ML estimates (not calculations)

Formula & Space group & Functional & Bulk elastic modulus [GPa] \\
\hline
Au$_3$La$_2$ & #63 & ML-r²SCAN & 73 \\
Sn$_3$Ag$_4$ & #129 & ML-r²SCAN & 73 \\
CoK$_3$O$_4$ & #7 & ML-r²SCAN+U & 32.7 \\
Ru$_2$BaSr$_3$O$_9$ & #14 & ML-r²SCAN & 108 \\
Al$_2$Sc$_2$Te$_3$S & #160 & ML-r²SCAN & 34.1 \\
ZnPd$_2$MgSr$_2$ & #72 & ML-r²SCAN & 43.9 \\
CrN9 & P63/mmc & ML-r²SCAN & 17.4 \\
Mn$_8$CuS$_8$ & #216 & ML-r²SCAN & 61 \\